Estimates, from a fitted model

Each compound, then its ML-estimated volume per atom [Å³]
Ag2BrCNO4S = 16.46
AsKMoS6 (#62) = 24.7
B3CsH12N2 = 10.96
Ga3H12Nd = 13.68
Cs2O2Se2Si = 27.9
HO7S2Tl = 13.93
Nd4Ga2S9 = 22.2
In5LaRu = 23.5